Estimates, from a fitted model

# ML-estimated formation enthalpy [eV/atom]; ML-estimated shear modulus [GPa]; ML-estimated Young's modulus [GPa]; ML-estimated Debye temperature [kelvin]; ML-estimated temperature of fusion [K]
Sc₂CBr₂: -1.6 27.5 69 310 1463
Co₅Si₀.₀₁Ga₅.₉₉: -0.30 78 210 418 1273
yttrium selenide (Y₂Se₃): -2.1 25.8 66 246 1883
Rb2PbF6: -2.6 9.7 24 172 826
LuNO₄ (#141): -1.7 36.0 100 351 1231
Ni-Ga compound Ni₁₀Ga₇: -0.40 62 170 378 1203
Ce₂Ti₄Sn₂PdPt₂: -0.9 41.6 110 256 1628
silver platinum oxide (Ag₂PtO₃): -0.39 24.9 66 208 1136